Estimates, from a fitted model

Columns: ML-estimated static dielectric constant; ML-estimated melting point [K]; ML-estimated bulk modulus [GPa]; ML-estimated thermal conductivity [W m⁻¹ K⁻¹]
Bi1.84Cr0.16S3: 63, 1100, 37.5, 0.71
Ba4Y2Ta3NO13: 34, 2200, 134, 1.51
Ca5V2Sb2O15: 11, 1600, 88, 1.96
lanthanum gallium oxide La3Ga5O12: 15, 1900, 138, 4.62
Ca2MgGe2O7: 13, 1600, 90, 2.35
Rb5Na6(BO2)11: 6.3, 1100, 40.1, 1.61
NdCo4B3O10 (Cm): 10, 1500, 144, 2.92
SrP4O11: 6.4, 1100, 51, 1.89
Ca4As0.97C0.03PO: 24, 1800, 62, 1.91
NaNdNb2O7: 44, 1700, 102, 1.18
TbY2S3F3: 16, 1800, 101, 2.38
lanthanum yttrium tantalum oxide LaYTa2O8: 22, 2200, 155, 2.29
platinum copper oxide PtCuO3: 11, 1300, 143, 10.4
BaCSICl: 7.8, 830, 20.2, 0.70
Zr3SnO8: 22, 2300, 192, 5.1
Sr4YbB3S10: 10, 1400, 45.3, 1.27
Ca4SmGd3O10: 21, 2200, 119, 1.45
hexagonal In0.93B0.07N (P6_3mc, no. 186): 13, 1600, 139, 25.0
yttrium scandium manganese oxide YSc3Mn2O10: 23, 2100, 198, 2.72
lanthanum neodymium oxide LaNdO3: 29, 2500, 132, 2.18
SmTiPS6: 17, 1200, 39.5, 1.24
gallium aluminum oxide Ga1.92Al0.08O3: 11, 1900, 186, 8.4
BeSr(SO4)2: 6.8, 1100, 50.0, 2.50
Ba11YNbSn3O9: 20, 1700, 52, 0.85
Ba6LuNbSi6O22: 10, 1900, 87, 1.99
Ba3LiSbO6: 18, 1800, 85, 1.36
gadolinium chromium cobalt oxide Gd2CrCoO6: 18, 1900, 168, 2.82
ZrAs2O7: 10, 1600, 74, 5.6
Ba3V6N8O6: 16, 1500, 75, 3.46
Hf0.25Zr0.2375Ti0.25Sn0.25Ge0.0125O2: 27, 2000, 180, 2.87
Ba2PrNbCe0.0175Sm0.0005O6.036: 46, 2400, 131, 1.66
CaSn(OH)6: 9, 850, 50.1, 1.80